Surrogate-model predictions

At the ML-HSE06 hybrid DFT level, substitutional Na on the Al site next to a missing Al atom in alpha-aluminium oxide (remark: shallow levels aren't counted) shows a charge-state transition level (3+/2+) under the CBM of 7.99 eV.